Output of a DFT surrogate for materials that may not exist.

Ga$_2$AsP(001)–ZrRu$_2$ interface / ML-r2SCAN with HSE06 band edges (remark: this method failed a lab check) / electron injection barrier: 0.88 eV
InGaAs$_2$(001)–ScPd interface / ML-r2SCAN meta-GGA / interfacial energy: -0.07 J m-2
HfNi2Ge2 (space group I4/mmm) / ML-r2SCAN meta-GGA / orientation-averaged linear expansion coefficient α(300 K): 11.5 ×10⁻⁶ K⁻¹
amorphous 44.9Bi$_2$O$_3$–55.1PbO (mol%) / ML-r2SCAN+rVV10 (remark: a learned potential made the glass) / tensile modulus: 31.0 GPa
amorphous As61Te28S11 / ML-r2SCAN+rVV10 (remark: a learned potential made the glass) / mass per unit volume: 4.86 g/cm^3
gallium nitride (10$\bar{1}$0)–ErPt$_2$ interface / ML-r2SCAN meta-GGA / interfacial energy: 0.84 J m-2
antimony in silver at 500 K / ML-r2SCAN meta-GGA / free energy of solute segregation to grain boundaries: -0.18 eV
BiSbSe$_3$ (space group #62), Te substituting for Sb / ML-r2SCAN+rVV10 with HSE06 band edges (remark: further charges may be stable) / (+1/0) level relative to the valence band maximum: 1.09 eV
Tm$_5$InGa$_2$ intermetallic (space group #140) / ML-r2SCAN meta-GGA / B$_0$: 64 GPa
lead(111) deposited on diniobium carbide (01$\bar{1}$2) (anti-CdI2 structure) / ML-r2SCAN+rVV10 (remark: this method failed a lab check) / separation work: 2.30 J m-2
In$_{13}$Rh$_3$ intermetallic (space group #123), (110)-oriented surface / ML-r2SCAN meta-GGA / surface energy per unit area: 0.64 J m-2
Ag$_2$GeO$_4$Sr (space group #23) / ML-r2SCAN meta-GGA / ε$_s$: 12.2
amorphous Ge72La21B7 oxynitride with 35% N / ML-r2SCAN with HSE06's shift (remark: a learned potential made the glass; this method failed a lab check) / predicted Tauc gap: 3.78 eV
CaAgF$_6$ (calcium silver fluoride) (space group #12) / ML-HSE06 hybrid DFT / predicted bandgap: 1.84 eV
Pm-3m LiTl(110) on P-1 HfZrO4(110) [baddeleyite (110)] / ML-r2SCAN+rVV10 with HSE06 band edges (remark: this method failed a lab check) / electron injection barrier: 1.12 eV
Ni$_6$TiO$_8$ (nickel titanium oxide) (space group #225) / ML-HSE06 hybrid DFT / predicted bandgap: 4.31 eV
TbPt2In (space group P63/mmc), neutral Pt vacancy, Pt-rich / ML-r2SCAN meta-GGA / formation enthalpy: 1.54 eV
Al$_3$As$_3$Si$_2$ (space group #31) / ML-r2SCAN meta-GGA (remark: without LO-TO splitting) / top zone-centre optical mode: 455 cm⁻¹
Zn2Ga4Co9Sn2Ge (space group P63/mmc) / ML-r2SCAN meta-GGA / G: 73 GPa
copper(II) sulfate (space group #15) / ML-r2SCAN meta-GGA (remark: without LO-TO splitting) / top zone-centre optical mode: 1185 cm⁻¹
Sr$_2$BiV$_3$O$_{11}$ (strontium bismuth vanadium oxide) (space group #2), (001)-oriented surface / ML-r2SCAN meta-GGA / surface energy per unit area: 0.49 J m-2
CoPdSc2 (space group P21/m) / ML-r2SCAN meta-GGA / ΔH$_f$: -0.56 eV per atom
AuGe$_{15}$O$_{32}$(101) slab (space group #121) / ML-r2SCAN meta-GGA / surface energy per unit area: 1.23 J m-2
K4Pr8Br9Cl9O4 (space group Pm) / ML-HSE06 hybrid DFT (remark: 4f levels left out) / predicted bandgap: 2.06 eV
amorphous Si51Y33Sc16 oxynitride with 21% N / ML-r2SCAN meta-GGA (remark: a learned potential made the glass) / predicted E$_g$ (with band tails): 3.59 eV
Mg$_{0.8125}$Zn$_{0.1875}$S/Mg$_{0.3125}$Cd$_{0.6875}$S heterojunction, pseudomorphic on GaAs(110) / ML-HSE06 with spin–orbit coupling (remark: this method failed a lab check) / conduction band lineup (Cd$_{0.6875}$Mg$_{0.3125}$S measured from Zn$_{0.1875}$Mg$_{0.8125}$S): -0.86 eV
Si0.9375Sn0.0625/Hg0.0625Zn0.75Cd0.1875S0.25Se0.75 on Si(001) / ML-HSE06 with spin–orbit coupling (remark: this method failed a lab check) / valence band lineup (Si$_{0.9375}$Sn$_{0.0625}$ measured from Hg$_{0.0625}$Zn$_{0.75}$Cd$_{0.1875}$S$_{0.25}$Se$_{0.75}$): 0.72 eV
Ge$_2$O$_7$Sr$_3$ (space group #11), vacancy-mediated O self-diffusion, ion charge: -2, path: the easiest / ML-r2SCAN on a learned potential's paths / migration energy ΔE$_m$: 0.52 eV
TiRu(110)/tantalum(V) nitride (001) interface / ML-r2SCAN+rVV10 with HSE06 band edges (remark: this method failed a lab check) / electron injection barrier: 0.11 eV
scandium oxyorthosilicate (space group #14) / ML-r2SCAN meta-GGA / ion-clamped dielectric constant (r²SCAN): 3.74
HfCr2B2 (space group I4/mmm), (111) surface / ML-r2SCAN meta-GGA / surface energy per unit area: 3.07 J m-2
La6Bi2Sb3Te (space group C2/m) / ML-r2SCAN+rVV10 / B$_0$: 56 GPa